Surrogate-model predictions

GeO2 (P42/mnm), interstitial Fe, q = +3, rutile / ML-predicted r2SCAN / long-range migration barrier: 0.94 eV
SrTiO3 (I4/mcm), interstitial fluorine diffusion, tetragonal, charge +1 / ML-estimated r2SCAN / kinetic barrier to long-range diffusion: 1.76 eV
TiC, vacancy-assisted Ag on Ti sites (with V_Ti), rock-salt / estimated r2SCAN / migration barrier: 4.98 eV
HfO2 (P21/c), Au migration by the interstitial mechanism, monoclinic, charge +2 / surrogate HSE06 / energy barrier for diffusion (excluding formation): 3.33 eV
Y3Al5O12, Cl_O with a neighbouring V_O carrying total charge +1, garnet / estimated r2SCAN / activation energy for migration: 3.8 eV
InGaAs2 (P-4m2), Ba on interstitial sites in charge state +2, ordered zinc-blende / ML-r2SCAN / hopping barrier for long-range diffusion: 1.25 eV
Nb, Br_Nb with a neighbouring V_Nb, bcc / surrogate r2SCAN / diffusion barrier: 1.16 eV
Al2O3 (C2/m), Fe migration by the vacancy mechanism, θ-phase, on Al's site, paired with a vacancy of Al, charge -1 / ML-r2SCAN / migration barrier: 3.05 eV
ZrO2 (P21/c), cadmium migration by the interstitial mechanism, monoclinic, charge +2 / ML-estimated r2SCAN / energy barrier for diffusion (excluding formation): 2.3 eV
SiC, W interstitial carrying total charge +6, 3C / ML-predicted r2SCAN / migration enthalpy: 3.7 eV
GaAs (F-43m), Ta_Ga–V_Ga pair with charge -4, zinc-blende / surrogate r2SCAN / migration enthalpy: 2.05 eV
ZrN (Fm-3m), vacancy-mediated Ag diffusion, rock-salt, on N's site, paired with a vacancy of N / ML-estimated r2SCAN / migration barrier: 3.67 eV